Rough figures, taken from calculations and perturbed at random

| Crystal | Symmetry | Case | Method | Remark | Result |
|---|---|---|---|---|---|
| 4H-CSi | No. 186 | Be_{Si}–B_{Si} | approximate DFT-HSE06 | - | complex binding energy (positive = bound) for (B_{Si}–Be_{Si})^{2-} from B_{Si}^{-} + Be_{Si}^{-} -0.04 eV |
| monoclinic O2Zr | - | F_{i}–Hf_{Zr} | approximate DFT-HSE06 | Hf_Zr–F_i can rearrange into a lower defect | transition level ε(0/-) measured down from the CBM 3.81 eV |
| AsGa | - | Si_{As}–Ga_{As} | approximate DFT-HSE06 | - | complex binding energy (positive = bound) for neutral pair from neutral constituents 0.55 eV |
| β-N4Si3 | - | V_{N}–C_{N} | approximate DFT-HSE06 | - | complex binding energy (positive = bound) for (C_{N}–V_{N})^{0} from C_{N}^{-} + V_{N}^{+} 1.05 eV |